Properties predicted by machine learning for known or invented materials

[ML-r2SCAN+rVV10] (112̄0) rhombohedral In₇P₅Te₃ surface (space group No. 160): surface formation energy = 0.6 J m⁻²
[ML-r2SCAN+rVV10] Ca2CdCl6 (space group C2/m), (131) surface: surface formation energy = 0.3 J m⁻²